Properties predicted by machine learning (not first-principles results)

ML-r²SCAN predicts that CsBC8 (space group P6_3/mmc) has a bulk modulus K of 103 GPa.
ML-r²SCAN predicts that Cu12NiGePd2 (space group C2/m) has a bulk modulus K of 168 GPa.
ML-r²SCAN gives TbBiV2O8 (space group I-4m2) a bulk modulus K of 134 GPa.
ML-r²SCAN gives LaPt4Si (space group P6/mmm) a bulk modulus K of 181 GPa.